A fitted model's guesses for materials that may not exist

ML-r2SCAN meta-GGA run on Fe3Ni4Al8 in Pm-3m finished: reflectance R(λ_dip) = 36.6 %
ML-r2SCAN meta-GGA run on Cu2 In2 Pd5 Sm1 in Cmmm finished: reflectance R(λ_dip) = 47.9 %
ML-r²SCAN+rVV10 run on Ge1 In1 Na4 Se2 in P2/m finished: reflectance R(λ_dip) = 22.6 %
ML-r2SCAN meta-GGA run on Ag1 Cr2 In3 Sr1 Y2 in P21/m finished: reflectance R(λ_dip) = 47.5 %